Machine-learning estimates, not calculations

estimated r2SCAN+rVV10 run on Nb3Pt(100) on a NiSb(10-10) substrate finished: work per unit area to separate the interface into two free surfaces = 3.16 J/m2
estimated r2SCAN+rVV10 run on Fm-3m Rb2S(110) on F-43m YNiBi(110) finished: work per unit area to separate the interface into two free surfaces = 0.86 J/m2
estimated r2SCAN+rVV10 run on Ti2O(0001) on a V2B3(010) substrate finished: work per unit area to separate the interface into two free surfaces = 5.04 J/m2
estimated r2SCAN+rVV10 run on NiF2(101) on a SnSe(100) [Pnma] substrate finished: work per unit area to separate the interface into two free surfaces = 0.4 J/m2
estimated r2SCAN+rVV10 run on PtSi(100) on a ZnAs(010) substrate (remark: this method failed a lab check: work of separation) finished: work per unit area to separate the interface into two free surfaces = 1.76 J/m2
estimated r2SCAN+rVV10 run on Rh2P(100) on a ScPt3(110) substrate finished: work per unit area to separate the interface into two free surfaces = 4.11 J/m2
estimated r2SCAN+rVV10 run on Y2MoO6(100) on a Cu2ZnGeSe4(001) substrate finished: work per unit area to separate the interface into two free surfaces = 0.58 J/m2
estimated r2SCAN+rVV10 run on P63/mmc Os(10-10) on Immm Ti3B4(001) finished: work per unit area to separate the interface into two free surfaces = 4.77 J/m2
estimated r2SCAN+rVV10 run on NbGe2(10-10) on a ZnWO4(010) substrate (remark: this method failed a lab check: work of separation) finished: work per unit area to separate the interface into two free surfaces = 1.36 J/m2
estimated r2SCAN+rVV10 run on TaB2(10-11) on a Li(110) substrate finished: work per unit area to separate the interface into two free surfaces = 2.21 J/m2
estimated r2SCAN+rVV10 run on TbMg(100) on a Bi2Te3(0001) substrate (remark: this method failed a lab check: work of separation) finished: work per unit area to separate the interface into two free surfaces = 2.49 J/m2
estimated r2SCAN+rVV10 run on VN(100) on a MnSb(10-10) substrate finished: work per unit area to separate the interface into two free surfaces = 0.85 J/m2
estimated r2SCAN+rVV10 run on P63/mmc Be(10-11) on R-3m Ba2NF(0001) (remark: this method failed a lab check: work of separation) finished: work per unit area to separate the interface into two free surfaces = 1.13 J/m2
estimated r2SCAN+rVV10 run on NiO(100) on a CaO(100) substrate finished: work per unit area to separate the interface into two free surfaces = 0.73 J/m2
estimated r2SCAN+rVV10 run on ScPd3(110) on a GdScO3(001) substrate (remark: this method failed a lab check: work of separation) finished: work per unit area to separate the interface into two free surfaces = 2.34 J/m2
estimated r2SCAN+rVV10 run on Pm-3m CoGa(111) on Fd-3m LaNi2(100) finished: work per unit area to separate the interface into two free surfaces = 3.42 J/m2
estimated r2SCAN+rVV10 run on La(001) on IrO2(110) (rutile structure) (remark: this method has passed no lab check, and failed one on pairs that react) finished: reversible work per unit area to separate the interface into two free surfaces = 5.18 J/m2
estimated r2SCAN+rVV10 run on BaMgF4(010) on a BeSe(110) substrate finished: work per unit area to separate the interface into two free surfaces = 0.42 J/m2
estimated r2SCAN+rVV10 run on I4/mmm TiAl3(001) on Fm-3m Ca(111) finished: work per unit area to separate the interface into two free surfaces = 1.89 J/m2
estimated r2SCAN+rVV10 run on Fddd TiGe2(111) on I4/mmm ZrAl3(001) finished: work per unit area to separate the interface into two free surfaces = 2.35 J/m2
estimated r2SCAN+rVV10 run on film of Pb(001) on BaO(110) (remark: this method failed a lab check: a work of adhesion's change between two substrates) finished: reversible work per unit area to separate the interface into two free surfaces = 0.76 J/m2
estimated r2SCAN+rVV10 run on Cu15Si4(100) on a SnO2(100) substrate (remark: this method failed a lab check: work of separation) finished: work per unit area to separate the interface into two free surfaces = 1.44 J/m2
estimated r2SCAN+rVV10 run on TaB2(10-11) on a Ti5Se4(100) substrate finished: work per unit area to separate the interface into two free surfaces = 0.82 J/m2
estimated r2SCAN+rVV10 run on HfIr3(111) on a ScB2(0001) substrate finished: work per unit area to separate the interface into two free surfaces = 5.88 J/m2